| Compound | Space group | Case | Functional | Work function [eV] |
|---|---|---|---|---|
| (310) tetragonal Ta₃Ge₂ surface | P4/mbm | - | ML-r²SCAN+rVV10 | 4.34 |
| (101) orthorhombic Cu₄Se₅S surface | Pmmn | - | ML-DFT-r2SCAN | 5.32 |
| (10-12) hexagonal Sc₂Ni₃Sn surface | P6₃/mmc | - | ML-DFT-r2SCAN | 3.42 |
| (111) cubic Zr₃AlN surface | Pm-3m | - | ML-r²SCAN+rVV10 | 4.37 |
| (103) tetragonal MnGa₃ surface | I4/mmm | - | ML-DFT-r2SCAN | 4.28 |
| Y4NbGa3 | I4/mcm | (001) surface | ML-DFT-r2SCAN | 3.53 |
| Mo3Zr2Si4 | P21/c | (11-1) surface | ML-DFT-r2SCAN | 4.09 |
| (120) orthorhombic Pt₅Zn₂ surface | Cccm | - | ML-DFT-r2SCAN | 5.20 |